Learned estimates of DFT results for known or invented materials:

| crystal | space group | functional | νd |
|---|---|---|---|
| Mn5Ge3O12 | I41/a, No. 88 | ML-r2SCAN+U shifted to the HSE06 gap | 18.0 |
| Ca2Ce2Zr4MoF30 | P21/c, No. 14 | ML-r2SCAN+U shifted to the HSE06 gap | 66 |
| YB2O4F | P32, No. 145 | ML-r2SCAN shifted to the HSE06 gap with spin–orbit coupling | 75 |
| ordered CdI1.5Cl0.5 | Pmm2, No. 25 | ML-r2SCAN+rVV10 shifted to the HSE06 gap | 16.4 |
| K18AgH15F6 | F-43m | ML-r2SCAN shifted to the HSE06 gap | 18.3 |
| Na2PbBe2F8 | R-3m | ML-r2SCAN shifted to the HSE06 gap | 59.0 |
| La(NH3)I | P21, No. 4 | ML-r2SCAN+rVV10 shifted to the HSE06 gap | 20.0 |
| Sc2AlBi3F18 | Cmcm, No. 63 | ML-r2SCAN shifted to the HSE06 gap | 49.2 |
| LiRhSnO4 | Imma, No. 74 | ML-r2SCAN shifted to the HSE06 gap | 24.0 |
| Cs2ZrF6 | P-3m1 | ML-r2SCAN shifted to the HSE06 gap | 84 |
| CsSrAsS4 | P212121, No. 19 | ML-r2SCAN+rVV10 shifted to the HSE06 gap | 16.7 |
| NiGeRuO5 | I4/mmm | ML-r2SCAN+U+rVV10 shifted to the HSE06 gap | 8.8 |
| ZnBe3Te4 | R3m, No. 160 | ML-r2SCAN shifted to the HSE06 gap | 14.2 |
| Zn2LaF7 | Cm, No. 8 | ML-r2SCAN shifted to the HSE06 gap | 83 |
| FrKGa2Cl8 | R-3, No. 148 | ML-r2SCAN+rVV10 shifted to the HSE06 gap | 46.7 |
| Li7Al12Ga7O31 | Cc | ML-r2SCAN shifted to the HSE06 gap | 48.7 |
| TcP4Br15N3 | Cm, No. 8 | ML-r2SCAN+rVV10 shifted to the HSE06 gap | 10.7 |
| CsGdMgS3 | Cmcm, No. 63 | ML-r2SCAN+rVV10 shifted to the HSE06 gap | 20.4 |
| Na2(NO2)(NO3) | C2, No. 5 | ML-r2SCAN shifted to the HSE06 gap | 32.0 |
| ordered Cs0.5Na0.5AlCl4 | R-3, No. 148 | ML-r2SCAN+rVV10 shifted to the HSE06 gap | 52.3 |
| BaAl2SiO6 | P42/mcm, No. 132 | ML-r2SCAN shifted to the HSE06 gap | 66 |
| RbFeGeF6 | P312, No. 149 | ML-r2SCAN shifted to the HSE06 gap | 23.8 |
| C10H18Cu2N4O10 | P-1 | ML-r2SCAN+rVV10 shifted to the HSE06 gap | 34.8 |
| NaBi2AsO6 | R3 | ML-r2SCAN shifted to the HSE06 gap with spin–orbit coupling | 15.5 |
| SrGeN2 | Cmce, No. 64 | ML-r2SCAN shifted to the HSE06 gap | 23.1 |
| Co2H5Cd2N5Pt8S2 | P-1, No. 2 | ML-r2SCAN+rVV10 shifted to the HSE06 gap | 8.6 |
| Y5O7(NO3) | P21/c, No. 14 | ML-r2SCAN shifted to the HSE06 gap | 38.0 |
| LiMn2V2F15 | P21 | ML-r2SCAN+U+rVV10 shifted to the HSE06 gap | 7.4 |
| K3InSe3 | C2/m, No. 12 | ML-r2SCAN+rVV10 shifted to the HSE06 gap | 11.2 |
| C10H8CdCl2N2 | C2/c | ML-r2SCAN+rVV10 shifted to the HSE06 gap | 19.5 |
| Ag2(NO3)Cl | Pnma, No. 62 | ML-r2SCAN shifted to the HSE06 gap | 20.6 |
| Li2Pr2Zr3O10 | I4/mmm, No. 139 | ML-r2SCAN shifted to the HSE06 gap | 40.6 |